As4InK (Fdd2); ML-DFT-r2SCAN; Debye temperature of the mean phonon frequency: 262 K
AgGe2Zr2 (P4/mbm); ML-DFT-r2SCAN; Debye temperature of the mean phonon frequency: 297 K
eta-carbide CNb4Ni2; ML-DFT-r2SCAN; Debye temperature of the mean phonon frequency: 463 K
HgI3 (P-1); ML-r2SCAN+U+rVV10; Debye temperature of the mean phonon frequency: 138 K
S2SnZn (I-42d); ML-DFT-r2SCAN; Debye temperature of the mean phonon frequency: 330 K
C3Hf2Ti (P-3m1); ML-DFT-r2SCAN; Debye temperature of the mean phonon frequency: 740 K
LaAl5 (P6/mmm); ML-DFT-r2SCAN; Debye temperature of the mean phonon frequency: 393 K
BeCoCr4S8 (F-43m); ML-DFT-r2SCAN; Debye temperature of the mean phonon frequency: 520 K
F5TeTl (Pnma); ML-r2SCAN+rVV10; Debye temperature of the mean phonon frequency: 433 K
BaMgSn4Sr2Te8 (Immm); ML-r2SCAN+rVV10; Debye temperature of the mean phonon frequency: 164 K
Al5Bi3O12 (Ia-3d); ML-DFT-r2SCAN; Debye temperature of the mean phonon frequency: 748 K
In2Mn3S8Tl2Zn (P2/c); ML-DFT-r2SCAN; Debye temperature of the mean phonon frequency: 313 K
BiCaNaO6W (R3); ML-DFT-r2SCAN; Debye temperature of the mean phonon frequency: 598 K
NbSeSi (P4/nmm); ML-DFT-r2SCAN; Debye temperature of the mean phonon frequency: 433 K
6H-perovskite Ba3LuO9Ru2; ML-DFT-r2SCAN; Debye temperature of the mean phonon frequency: 565 K
Ac3Co6Ge7Mg2 (Cmmm); ML-DFT-r2SCAN; Debye temperature of the mean phonon frequency: 311 K
Zn3CaSe4 (I-42m); ML-r2SCAN+rVV10; Debye temperature of the mean phonon frequency: 284 K
InRhSe4Ti (Cm); ML-DFT-r2SCAN; Debye temperature of the mean phonon frequency: 278 K
Si13Sn2Au3Se6 (P-6c2); ML-r2SCAN+rVV10; Debye temperature of the mean phonon frequency: 431 K
KLiSe (Pnma); ML-r2SCAN+rVV10; Debye temperature of the mean phonon frequency: 344 K
Fe2MgS4Sn (I-42m); ML-DFT-r2SCAN; Debye temperature of the mean phonon frequency: 387 K
AgBeO4Ta (Pnma); ML-DFT-r2SCAN; Debye temperature of the mean phonon frequency: 748 K
As8CdH8I2N4 (Ccce); ML-r2SCAN+rVV10; Debye temperature of the mean phonon frequency: 1282 K
AuN3Sr2 (P-1); ML-DFT-r2SCAN; Debye temperature of the mean phonon frequency: 585 K
CuMgP2Sc (P3m1); ML-DFT-r2SCAN; Debye temperature of the mean phonon frequency: 427 K
CaF6Mg (P-1); ML-r2SCAN+U; Debye temperature of the mean phonon frequency: 502 K
SbV3 (Cmcm); ML-DFT-r2SCAN; Debye temperature of the mean phonon frequency: 382 K
La3BiS6 (P321); ML-r2SCAN+rVV10; Debye temperature of the mean phonon frequency: 316 K
In4N2S3 (C2/m); ML-DFT-r2SCAN; Debye temperature of the mean phonon frequency: 470 K
C2Te3 (P-31m); ML-r2SCAN+rVV10; Debye temperature of the mean phonon frequency: 605 K
AuFRaS (Cmme); ML-DFT-r2SCAN; Debye temperature of the mean phonon frequency: 285 K
Ge3NiP4 (I-42m); ML-DFT-r2SCAN; Debye temperature of the mean phonon frequency: 492 K